A fitted model's guesses (not first-principles results).

[ML-r²SCAN] ordered BaMg0.8Zn0.2 [P4/mmm]: ρλ product along the least favorable axis = 27.9 ×10⁻¹⁶ Ω m²
[ML-r²SCAN] Sc8Zn2BiAs2Pb [I-4m2]: mean interband ε″ (800–2500 nm) = 27.7
[ML-r²SCAN] Si3In2Ga4 [C2/m]: light transmittance τ_v of a 10 nm layer = 10.5 %
[ML-r2SCAN+rVV10] RbTmBr4 [C2/c]: m*_h,∥c = 2.65 m_e
[ML-r2SCAN+U] CaTi2(PO4)2 [P1]: electron DOS mass m_de = 7.9 m_e
[ML-HSE06 + spin-orbit coupling] junction between GaSb0.1875As0.8125 and GaSb0.25As0.75 on a (001) InAs0.5Sb0.5 substrate: estimated E_g(GaAs0.75Sb0.25) = 0.132 eV
[ML-r²SCAN] CrIr2Ag2 [I4/mmm]: log-log slope of magnetic moment versus volume = 1.25
[ML-r²SCAN] MgHfF6 [R-3]: average acoustic velocity = 2.59 km/s
[ML-r2SCAN+rVV10 with HSE06 band edges] rhombohedral CaSnF6(01-12)/cubic PbS(111) junction: ΔE_c (CaSnF6 relative to PbS) = 0.42 eV
[ML-r2SCAN+rVV10 and r2SCAN] Ba5In4Te4Se7 [Imm2]: max. coupling kt² = 0.77 %
[ML-r2SCAN+rVV10] TlLuSe2 [R-3m]: highest zone-center longitudinal optical phonon frequency = 198 cm^-1
[ML-r²SCAN] Ca2ZnWN4 [Pmn21]: dimensionless Fröhlich coupling strength for electrons = 2.09
[ML-r²SCAN] LaRh5Ga4 [P4/mmm]: elastic modulus c13 = 131 GPa
[ML-r²SCAN] Y4Ga2In5 [P2/m]: Fermi-level density of states = 0.519 per eV per atom
[ML-r²SCAN] WN2 [Pnnm], at 300 K: median heat-carrier lifetime = 37.1 ps
[ML-r2SCAN+rVV10] Zn2MnTe3 [P3m1]: effective hole mass for density of states calculations = 1.75 m_e
[ML-r2SCAN+rVV10] CuAu(101)/bixbyite-type Sc2O3(110) (remark: this method failed a lab check): min(W_sep, 2γ_metal) = 1.00 J m-2
[ML-r2SCAN shifted to the HSE06 gap] SrSi6N8 [Imma]: α_dir(589 nm) = 0.0 per μm
[ML-r²SCAN] MnAsGe2 [Cmcm]: magnitude of the spin polarization at the Fermi level = 0.7 %
[ML-r2SCAN+rVV10] Rb6AtBr2Cl3 [C2/m]: ΔH_f (incl. SOC) = -2.01 eV atom⁻¹
[ML-r2SCAN+rVV10] FrRb2Np3Cl18 [P42/mnm]: electron DOS mass m_de = 8.8 m_e
[ML-r²SCAN] CaSn(CO3)2 [R-3]: m_e* (∥ ab) = 1.22 m_e
[ML-r2SCAN with HSE06 band edges] rhodium diarsenide [P21/c], Dy incorporated on the As sublattice, under the most favorable growth conditions for the defect (remark: further charges may be stable): charge-state +2 formation energy (E_F at the VB maximum) = 2.84 eV
[ML-r²SCAN] AgKRhF5 [C2/c]: E_g (r2SCAN, no SOC) = 1.28 eV
[ML-r²SCAN] AsAg4Zn2Ga2 [C2/m]: elastic modulus c13 = 66 GPa
[ML-r²SCAN] ordered Zn0.5Hg0.5PtO3 [Cmmm]: electron polaron mass = 1.22 m_e
[ML-r²SCAN] ScRuAs4 [F-43m]: longitudinal wave velocity = 5.11 km/s
[ML-r2SCAN+U] Hf4Co3Ni11O24 [Fdd2]: effective hole mass for density of states calculations = 4.0 m_e
[ML-r²SCAN] Y5Cu2Te [I4/mcm]: light transmittance τ_v of a 10 nm layer = 42.3 %
[ML-r2SCAN shifted to the HSE06 gap] ZnSiAsP [I212121]: estimated optical absorption onset relative to E_g = 0.902 eV
[ML-r2SCAN shifted to the HSE06 gap] BaRuF6 [R-3]: optical absorption edge at 1 μm⁻¹ (direct transitions only) = 2.55 eV
[ML-r²SCAN] Hf3O [Cmcm]: reflectivity at 633 nm = 51.1 %